Machine-learning estimates, not calculations

baddeleyite-type HfO2, Fe substitutional on Hf paired with a Lu substitutional on Hf by ML-HSE06 → binding energy (positive if they attract) (Fe_Hf(-1) + Lu_Hf(-1) → Fe_Hf–Lu_Hf(-2)) -0.14 eV